A fitted model's guesses for known or invented materials (not simulated directly).

When GaZrTaO6 [P3221, trigonal] is calculated with ML-DFT-HSE06, the predicted E_gap is 4.98 eV.
When amorphous SiO2/HfO2 with a mixed-oxide dipole layer (75% Sn, 25% Ba) is calculated with ML-DFT-r2SCAN (remark: a learned potential made the glass; this method failed a lab check; the HfO2 is largely crystalline), the Vt shift is -0.442 V.
We ran ML-r2SCAN+U on BaGa2O(PO4)2 [C2, monoclinic] and found that its G-modulus is 27.6 GPa.
We ran ML-r2SCAN+rVV10 with HSE06 band edges on layered boron nitride-structured boron nitride (0001) covered by cadmium (0001) and found that its electron Schottky barrier is 2.69 eV.
When Al0.5Ga0.5N/In0.3125Al0.4375Ga0.25N, pseudomorphic on GaN(0001) is calculated with ML-HSE06 + spin-orbit coupling (remark: this method failed a lab check), the valence band offset of the first layer with respect to the second layer is -0.42 eV.
When the (001) facet of ordered ScIn0.8Ga0.2 [P4/mmm, tetragonal] is calculated with ML-DFT-r2SCAN, the surface formation energy is 1.35 J/m2.
When PbTiO3 [I41/a, tetragonal] is calculated with ML-DFT-r2SCAN, the r2SCAN electronic dielectric constant is 5.35.
When Ir2Cu2AgNi4Al [R-3m, rhombohedral] is calculated with ML-r2SCAN+rVV10, the G-modulus is 82 GPa.